Surrogate-model predictions

estimated r2SCAN+rVV10 gives cubic Si (111) covered by orthorhombic BaAu2P4 (001) a work of separation of 2.09 J/m².
estimated r2SCAN+rVV10 predicts that pyrochlore Ca2Ta2O7 (100) covered by cubic FeRh (100) (remark: this method failed a lab check: work of separation) has a work of separation of 1.48 J/m².
estimated r2SCAN+rVV10 predicts that rhombohedral LaCuO2 (01-12) covered by tetragonal CoPt (001) (remark: this method failed a lab check: work of separation) has a work of separation of 1.6 J/m².
estimated r2SCAN+rVV10 predicts that cubic Mo3Ga (111) covered by cubic LaMg2 (111) has a work of separation of 3.03 J/m².
estimated r2SCAN+rVV10 gives fluorite-type PrH2 (110) covered by hexagonal VB2 (10-11) a work of separation of 1.85 J/m².
estimated r2SCAN+rVV10 gives tetragonal TiAl (001) covered by L12 ThRh3 (100) a work of separation of 7.12 J/m².
estimated r2SCAN+rVV10 gives Ce(111) on TiO2(001) (brookite structure) (remark: this method failed a lab check: a work of adhesion's change between two substrates) a work of separation of 2.33 J/m².
estimated r2SCAN+rVV10 gives monoclinic Pd7Se2 (10-1) covered by orthorhombic IrGe (001) a work of separation of 3.01 J/m².
estimated r2SCAN+rVV10 predicts that HfO2 (010) [Pbca] covered by tetragonal Ba4Sb2O (001) has a work of separation of 0.99 J/m².
estimated r2SCAN+rVV10 gives rhombohedral Y6WO12 (11-20) covered by cubic SrMg (100) (remark: this method failed a lab check: work of separation) a work of separation of 1.46 J/m².
estimated r2SCAN+rVV10 gives tetragonal Nb4N5 (100) covered by tetragonal TiSb2 (101) a work of separation of 1.86 J/m².
estimated r2SCAN+rVV10 gives cubic Co2MnSi (110) covered by hexagonal Zr5Si3 (10-10) a work of separation of 3.91 J/m².
estimated r2SCAN+rVV10 gives cubic PbS (110) covered by MAX-phase V2GaC (10-10) (remark: this method failed a lab check: work of separation) a work of separation of 1.14 J/m².
estimated r2SCAN+rVV10 predicts that cubic AgCl (110) covered by monoclinic NbAs2 (001) (remark: this method failed a lab check: work of separation) has a work of separation of 1.47 J/m².
estimated r2SCAN+rVV10 gives rhombohedral Fe2O3 (0001) covered by cubic HfB12 (111) (remark: this method failed a lab check: work of separation) a work of separation of 2.29 J/m².
estimated r2SCAN+rVV10 predicts that Cmcm Pd3Te2(110) on P42/mnm MnF2(110) (remark: this method failed a lab check: work of separation) has a work of separation of 0.52 J/m².
estimated r2SCAN+rVV10 predicts that cubic ZnS (111)B covered by hexagonal AlB2 (0001) (remark: this method failed a lab check: work of separation) has a work of separation of 0.78 J/m².
estimated r2SCAN+rVV10 gives tetragonal Ba2TiSi2O8 (110) covered by hexagonal Ti (0001) (remark: this method failed a lab check: work of separation) a work of separation of 2.51 J/m².
estimated r2SCAN+rVV10 gives orthorhombic SrZrO3 (001) covered by hexagonal Zr5Al3C (10-10) (remark: this method failed a lab check: work of separation) a work of separation of 2.05 J/m².
estimated r2SCAN+rVV10 gives Cmce BaSiN2(010) on Pnma GeSe(001) a work of separation of 0.44 J/m².
estimated r2SCAN+rVV10 predicts that perovskite YScO3 (001) covered by fluorite-type PtIn2 (110) (remark: this method failed a lab check: work of separation) has a work of separation of 1.15 J/m².
estimated r2SCAN+rVV10 gives fcc Cu (111) covered by orthorhombic PtGe (101) a work of separation of 2.83 J/m².
estimated r2SCAN+rVV10 predicts that bcc Mo (110) covered by tetragonal SrGa4 (101) has a work of separation of 3.38 J/m².
estimated r2SCAN+rVV10 gives tetragonal La2O2Te (101) covered by bcc Na (110) (remark: this method failed a lab check: work of separation) a work of separation of 0.51 J/m².
estimated r2SCAN+rVV10 gives AlB2-type YSi2 (11-20) covered by cubic Fe (110) a work of separation of 3.14 J/m².
estimated r2SCAN+rVV10 predicts that orthorhombic PdGe (011) covered by orthorhombic V6Si5 (110) has a work of separation of 2.6 J/m².
estimated r2SCAN+rVV10 gives tetragonal Zr2Si (101) covered by monoclinic Ni3Sn4 (20-1) a work of separation of 3.03 J/m².
estimated r2SCAN+rVV10 gives the interface between Zn (0001) and Sn-terminated 211 MAX-type Ti2SnC (0001) (remark: this method has passed no lab check, and failed one on pairs that react) a work of separation of 1.13 J/m².
estimated r2SCAN+rVV10 gives cubic AlAs (100) covered by α-NdB3O6 (10-1) a work of separation of 0.86 J/m².
estimated r2SCAN+rVV10 predicts that antifluorite Mg2Si (110) covered by hexagonal Ti5Si3 (10-10) (remark: this method failed a lab check: work of separation) has a work of separation of 2.46 J/m².
estimated r2SCAN+rVV10 gives P-4m2 AlInP2(100) [zincblende (110)] on Pbcn CaNb2O6(100) a work of separation of 0.61 J/m².
estimated r2SCAN+rVV10 predicts that CsCl-type YbPd (110) covered by TaN (10-10) [P-6m2] has a work of separation of 1.97 J/m².